Output of a DFT surrogate for possibly hypothetical materials (not simulated directly).

When Zn_Te in ordered Mg₀.₅Zn₀.₅Te (Pmc2₁) is calculated with ML-DD-RSH-CAM (remark: further charges may be stable), the acceptor ionization energy (0/−) is 2.27 eV.
When Li₂Pb₂US₅ (C2/m) is calculated with ML-r2SCAN (remark: without LO-TO splitting), the highest optical phonon frequency at Γ is 344 cm-1.